# Machine-learning estimates for real and hypothetical materials

2L-KC$_2$H$_3$O$_3$
functional: ML-r2SCAN+rVV10
remark: this method failed a lab check
interfacial work of separation: 0.223 J/m^2

2L-CrP$_2$S$_7$
functional: ML-r2SCAN+rVV10
remark: this method failed a lab check
interfacial work of separation: 0.222 J/m^2